Rough figures, taken from calculations and perturbed at random.

The approximate r2SCAN+rVV10 with HSE06 band edges functional places the valence band step from the substrate to the film for trigonal lanthanum oxysulfide (0001) on top of cubic yttrium oxide (110) at 0.7 eV.
Note on a defect pair of a Fe atom occupying a Ga lattice site and a S atom occupying an O lattice site in beta-Ga$_2$O$_3$ (remark: Fe_Ga–S_O(+4) may not be converged): metastable (+4/+3) charge transition level below the CBM with approximate HSE is 2.72 eV.
For reference, the approximate HSE pair binding energy (isolated defects minus complex) for E$_F$ at midgap for a defect pair of a Cl atom occupying a Se lattice site and an In atom occupying a Zn lattice site in zinc blende ZnSe (F$\bar{4}$3m) is about -0.75 eV.
The interface segregation energy with respect to a bulk-like site in In$_{0.5}$Ga$_{0.5}$As that approximate r²SCAN assigns to S in place of As or P at the interface of In0.5Ga0.5As on InP(001) (1.43×10¹⁴ per cm²) is about -0.03 eV.
What does approximate r2SCAN+rVV10 with HSE06 band edges give for the conduction band step from the substrate to the film of tetragonal tellurium dioxide (110) on top of trigonal Ag$_2$BaS$_2$(0001)? 1.17 eV.
With exchange and correlation described by approximate PBE0, the (0/-1) charge transition level above the VBM for a defect pair of a Ga atom occupying a Zr lattice site and a Ti atom occupying a Zr lattice site in m-ZrO$_2$ is about 1.35 eV.
Method: approximate r²SCAN; property: ΔE$_m$ for 3D migration; structure: V$_\text{Nb}$-mediated Mg$_\text{Nb}$ diffusion in bcc Nb; value: about 1.2 eV.
This section concerns Ca$_\text{i}$ diffusion in monoclinic HfO$_2$ (+2 charge state), whose migration energy in the ($\bar{1}$ 0 2) plane in approximate r²SCAN is 2.22 eV.
We report the approximate HSE interface segregation energy with respect to a bulk-like site in Si$_{0.75}$Ge$_{0.25}$ for S in place of Ge or Si at the interface of Si0.75Ge0.25 on Si(001) (1.69×10¹⁴ per cm²) (remark: the alloy is an ordered stand-in) as about 0.00 eV.
Evaluating the E$_{bind}$ of the vacancy-impurity complex (attractive if > 0) for V$_\text{Nb}$-mediated Zn$_\text{Nb}$ diffusion in bcc Nb with approximate r²SCAN gives 0.37 eV.
What does approximate HSE give for the (0/-1) charge transition level below the CBM of a defect pair of a C atom occupying a B lattice site and a B-site vacancy in BN (F$\bar{4}$3m)? about 3.12 eV.
[approximate r2SCAN+rVV10 with HSE06 band edges] The valence band step from the substrate to the film for rhombohedral indium monoselenide (0001) on top of trigonal calcium magnesium nitride (0001) is -0.95 eV.
Approximate PBE0 (0/-2) charge transition level above the VBM for a defect pair of a Ga atom occupying a Zr lattice site and a La atom occupying a Zr lattice site in monoclinic ZrO$_2$ (remark: the host may rearrange around Ga_Zr–La_Zr(0)): about 2.36 eV.
If you need the pair binding energy (isolated defects minus complex) for C$_\text{O}$[+4] + Zr$_\text{Hf}$[0] -> (C$_\text{O}$-Zr$_\text{Hf}$)[+4] for C on O's site next to Zr on Hf's site in HfO2 (Pca21) (remark: the host may rearrange around C_O–Zr_Hf(+4); C_O–Zr_Hf(+4) may not be converged; the host may rearrange around C_O(+4)), approximate PBE0 gives about -0.16 eV.
Based on approximate r2SCAN (VASP, relaxed), the segregation energy E$_{seg}$ from the bulk for C substituting for Ge in plane 2 (site 5, 3 Ge and 1 Si neighbors) at the a-Ti$_{0.50}$(Si,Ge)0.50/Si$_{0.5}$Ge$_{0.5}$ interface, wide sample 9 is estimated at 0.32 eV.
In the case of substitutional C on Ge or Si sites at the Si$_{0.5}$Ge$_{0.5}$/Ge(001) interface (0.78×10¹⁴ cm⁻²) (remark: the alloy is an ordered stand-in), the energy of segregation from the germanium interior to the interface from approximate r²SCAN is about -0.18 eV.
